## P6/mmm YB2(10-10) on I4/mcm Fe2B(001)
ML-r2SCAN+rVV10 results
remark: this method failed a lab check
work of separation: 5.17 J m-2

## hexagonal C(0001) grown on AlP(110)
ML-r2SCAN+rVV10 results
remark: this method failed a lab check
work of separation: 0.23 J m-2

## P6/mmm TaB2(0001) on P21/m V2O5(001)
ML-r2SCAN+rVV10 results
remark: this method failed a lab check
work of separation: 3.65 J m-2

## NdCd(110) grown on LiZn(100)
ML-r2SCAN+rVV10 results
remark: this method failed a lab check
work of separation: 1.67 J m-2

## TiSi₂(010) (Fddd) grown on CaMg₂Bi₂(0001)
ML-r2SCAN+rVV10 results
remark: this method failed a lab check
work of separation: 1.17 J m-2

## TbZn(100) grown on tetragonal BaTiO₃(210)
ML-r2SCAN+rVV10 results
remark: this method failed a lab check
work of separation: 2.55 J m-2

## NaAlF₄(010) grown on Ta₃N₅(001)
ML-r2SCAN+rVV10 results
remark: this method failed a lab check
work of separation: 0.70 J m-2

## I-42m Zr3GeO8(101) on P63/mmc AlTi4N3(0001), fit 2
ML-r2SCAN+rVV10 results
remark: this method failed a lab check
work of separation: 3.25 J m-2

## P63mc GaN(10-10) on P63/mmc Al5C3N(0001)
ML-r2SCAN+rVV10 results
remark: this method failed a lab check
work of separation: 1.42 J m-2

## Ga(111) grown on SrAu₂O₄(100)
ML-r2SCAN+rVV10 results
remark: this method failed a lab check
work of separation: 3.54 J m-2

## Fm-3m PbF2(110) on P4/ncc Sr3SiO5(110)
ML-r2SCAN+rVV10 results
remark: this method failed a lab check
work of separation: 1.16 J m-2

## Fm-3m Rh(110) on I-42m Cu2CdGeTe4(001)
ML-r2SCAN+rVV10 results
remark: this method failed a lab check
work of separation: 2.60 J m-2

## Cr(100) grown on Nb₅Se₄(110), fit 4
ML-r2SCAN+rVV10 results
remark: this method failed a lab check
work of separation: 1.82 J m-2

## Ni₅Ge₃(001) grown on CuCl(110)
ML-r2SCAN+rVV10 results
remark: this method failed a lab check
work of separation: 1.31 J m-2

## Fm-3m NaH(100) on Fm-3m Rb2S(111)
ML-r2SCAN+rVV10 results
remark: this method failed a lab check
work of separation: 0.12 J m-2

## HfSe₃(001) grown on KYS₂(10-14), fit 2
ML-r2SCAN+rVV10 results
remark: this method failed a lab check
work of separation: 0.33 J m-2

## Pm-3m HfRu(110) on Pn-3m SiC2N4(110)
ML-r2SCAN+rVV10 results
remark: this method failed a lab check
work of separation: 1.50 J m-2

## AlB₂(0001) grown on SiC(110) (F-43m)
ML-r2SCAN+rVV10 results
remark: this method failed a lab check
work of separation: 3.04 J m-2

## SrHfO₃(010) grown on NbRh₃(100)
ML-r2SCAN+rVV10 results
remark: this method failed a lab check
work of separation: 2.92 J m-2

## P42/mnm TiO2(110) on Fddd RuAl2(111)
ML-r2SCAN+rVV10 results
remark: this method failed a lab check
work of separation: 1.66 J m-2

## GaP(110) grown on ferroelectric orthorhombic ZrO₂(100)
ML-r2SCAN+rVV10 results
remark: this method failed a lab check
work of separation: 0.86 J m-2

## P63/mmc Ti3Al(10-10) on P63/mmc Be(0001)
ML-r2SCAN+rVV10 results
remark: this method failed a lab check
work of separation: 3.71 J m-2

## Pnma FeB(110) on I4/mmm OsAl2(001)
ML-r2SCAN+rVV10 results
remark: this method failed a lab check
work of separation: 3.58 J m-2

## IrO₂(110) grown on Li₂S(110)
ML-r2SCAN+rVV10 results
remark: this method failed a lab check
work of separation: 1.68 J m-2

## Te(10-10) grown on AgSbF₆(110)
ML-r2SCAN+rVV10 results
remark: this method failed a lab check
work of separation: 0.37 J m-2

## NaMgAs(101) grown on MnAs(10-11), fit 3
ML-r2SCAN+rVV10 results
remark: this method failed a lab check
work of separation: 1.22 J m-2

## BiOI(001) grown on rhombohedral CuAlO₂(01-12)
ML-r2SCAN+rVV10 results
remark: this method failed a lab check
work of separation: 0.34 J m-2

## Mn₃Ga(001) grown on GaAs(110)
ML-r2SCAN+rVV10 results
remark: this method failed a lab check
work of separation: 2.10 J m-2

## Ta₃AlC₂(0001) grown on Nb₅Se₄(110), fit 4
ML-r2SCAN+rVV10 results
remark: this method failed a lab check
work of separation: 2.64 J m-2

## InTe(100) grown on Sc₂O₂S(0001)
ML-r2SCAN+rVV10 results
remark: this method failed a lab check
work of separation: 0.34 J m-2

## Fm-3m LaH2(111) on Fm-3m Li2Te(111)
ML-r2SCAN+rVV10 results
remark: this method failed a lab check
work of separation: 0.57 J m-2

## Fm-3m MgS(100) on P213 PdGa(110)
ML-r2SCAN+rVV10 results
remark: this method failed a lab check
work of separation: 0.80 J m-2